Machine-learning estimates, not calculations

Task: estimate the ML-predicted r2SCAN+rVV10 result for the hexagonal LiPd(0001)/trigonal SiO2(10-11) interface (remark: this method failed a lab check: work of separation).
Answer: work of separation 3.2 J/m²

Task: estimate the ML-predicted r2SCAN+rVV10 result for the orthorhombic CaAg(010)/hexagonal Pd2Si(10-10) interface.
Answer: work of separation 2.2 J/m²

Task: estimate the ML-predicted r2SCAN+rVV10 result for the trigonal ZrTe2(0001)/tetragonal Hf2Si(211) interface.
Answer: work of separation 1.2 J/m²

Q: What does ML-predicted r2SCAN+rVV10 give for the B2 TiRe(110)/hexagonal Ti5Si3(10-11) interface?
A: The work of separation is 4.4 J/m².